{"formula": "Hf7Zr14Sn2GeO48", "sg": "P-1", "case": "neutral Ge vacancy, Ge-rich", "xc": "ML-r2SCAN", "defect formation enthalpy ΔHf [eV]": 9.64}
{"formula": "Ag2BiZn2AlTe2O12", "sg": "I4_1/acd", "case": "neutral V_O, O-rich limit", "xc": "ML-r2SCAN", "defect formation enthalpy ΔHf [eV]": 2.21}
{"formula": "Ca3Pd", "sg": "Pnma", "case": "neutral Pd vacancy, Pd-rich", "xc": "ML-r2SCAN", "defect formation enthalpy ΔHf [eV]": 1.82}
{"formula": "Ag2SiTe3", "sg": "Cmc2_1", "case": "neutral V_Ag, Ag-rich limit", "xc": "ML-r2SCAN+rVV10", "defect formation enthalpy ΔHf [eV]": 0.19}
{"formula": "PrCoIn4", "sg": "Cmcm", "case": "neutral V_In, In-rich limit", "xc": "ML-r2SCAN", "defect formation enthalpy ΔHf [eV]": 1.15}
{"formula": "ErNd4Se6", "sg": "Cmcm", "case": "neutral Se vacancy, Se-rich", "xc": "ML-r2SCAN+rVV10", "defect formation enthalpy ΔHf [eV]": 4.45}
{"formula": "TiPd2", "sg": "Immm", "case": "neutral V_Ti, Ti-rich limit", "xc": "ML-r2SCAN", "defect formation enthalpy ΔHf [eV]": 2.74}
{"formula": "CoAl2Ta3O12", "sg": "Cmmm", "case": "neutral O vacancy, O-rich", "xc": "ML-r2SCAN", "defect formation enthalpy ΔHf [eV]": 4.01}
{"formula": "TiZr20Nb6N27", "sg": "Fm-3m", "case": "neutral V_N, N-rich limit", "xc": "ML-PBEsol", "defect formation enthalpy ΔHf [eV]": 0.58}
{"formula": "Os2NbRh9", "sg": "P4/mmm", "case": "neutral V_Os, Os-rich limit", "xc": "ML-r2SCAN", "defect formation enthalpy ΔHf [eV]": 1.46}
{"formula": "TlCa3", "sg": "P6_3/mmc", "case": "neutral V_Ca, Ca-rich limit", "xc": "ML-r2SCAN", "defect formation enthalpy ΔHf [eV]": 0.71}
{"formula": "Rb2KZrOF5", "sg": "I4mm", "case": "neutral V_O, O-rich limit", "xc": "ML-r2SCAN", "defect formation enthalpy ΔHf [eV]": 6.39}
{"formula": "ScSbO3", "sg": "R3m", "case": "neutral O vacancy, O-rich", "xc": "ML-r2SCAN", "defect formation enthalpy ΔHf [eV]": 4.55}
{"formula": "Cd4Se3S", "sg": "R3m", "case": "neutral Se vacancy, Se-rich", "xc": "ML-r2SCAN", "defect formation enthalpy ΔHf [eV]": 2.75}
{"formula": "SrNiGe", "sg": "Pnma", "case": "neutral V_Sr, Sr-rich limit", "xc": "ML-r2SCAN", "defect formation enthalpy ΔHf [eV]": 2.58}
{"formula": "TlY4In6GaS18", "sg": "Pm", "case": "neutral V_S, S-rich limit", "xc": "ML-HSE06+D3", "defect formation enthalpy ΔHf [eV]": 0.77}
{"formula": "BaGaC", "sg": "P4/nmm", "case": "neutral C vacancy, C-rich", "xc": "ML-r2SCAN", "defect formation enthalpy ΔHf [eV]": 1.20}
{"formula": "CdIr2Se2S2", "sg": "R-3m", "case": "neutral V_S, S-rich limit", "xc": "ML-r2SCAN", "defect formation enthalpy ΔHf [eV]": 2.67}
{"formula": "Ti3Si4", "sg": "Cmmm", "case": "neutral V_Si, Si-rich limit", "xc": "ML-r2SCAN", "defect formation enthalpy ΔHf [eV]": 1.06}
{"formula": "LaPd5", "sg": "P6/mmm", "case": "neutral La vacancy, La-rich", "xc": "ML-r2SCAN", "defect formation enthalpy ΔHf [eV]": 6.00}
{"formula": "Ge2TiO6", "sg": "P42/mnm", "case": "neutral O vacancy, O-rich", "xc": "ML-r2SCAN+U", "defect formation enthalpy ΔHf [eV]": 4.68}
{"formula": "Pd7GaAs2", "sg": "I4/mmm", "case": "neutral V_As, As-rich limit", "xc": "ML-r2SCAN", "defect formation enthalpy ΔHf [eV]": 2.21}
{"formula": "Ti6Al2C", "sg": "P-3m1", "case": "neutral V_C, C-rich limit", "xc": "ML-r2SCAN", "defect formation enthalpy ΔHf [eV]": 2.63}
{"formula": "La3BeAlO7", "sg": "P6_3", "case": "neutral V_O, O-rich limit", "xc": "ML-r2SCAN+U", "defect formation enthalpy ΔHf [eV]": 6.53}
{"formula": "La5GeS5", "sg": "C2/m", "case": "neutral V_La, La-rich limit", "xc": "ML-r2SCAN", "defect formation enthalpy ΔHf [eV]": 4.32}
{"formula": "Ga8Sb7N", "sg": "F-43m", "case": "neutral V_N, N-rich limit", "xc": "ML-r2SCAN", "defect formation enthalpy ΔHf [eV]": 1.12}
{"formula": "Li3V5O10", "sg": "P1", "case": "neutral O vacancy, O-rich", "xc": "ML-r2SCAN+U", "defect formation enthalpy ΔHf [eV]": 4.95}
{"formula": "Sr3Au8Ga3", "sg": "Pnnm", "case": "neutral V_Ga, Ga-rich limit", "xc": "ML-r2SCAN", "defect formation enthalpy ΔHf [eV]": 0.96}
{"formula": "Sc4Rh3Ag", "sg": "R-3m", "case": "neutral V_Ag, Ag-rich limit", "xc": "ML-r2SCAN", "defect formation enthalpy ΔHf [eV]": 0.60}
{"formula": "In4As3Se", "sg": "I-42m", "case": "neutral In vacancy, In-rich", "xc": "ML-r2SCAN+rVV10", "defect formation enthalpy ΔHf [eV]": -0.35}
{"formula": "TlRuH2Cl8", "sg": "P-1", "case": "neutral V_H, H-rich limit", "xc": "ML-r2SCAN+rVV10", "defect formation enthalpy ΔHf [eV]": 1.86}
{"formula": "Zn23N6", "sg": "Fm-3m", "case": "neutral V_N, N-rich limit", "xc": "ML-r2SCAN", "defect formation enthalpy ΔHf [eV]": 0.34}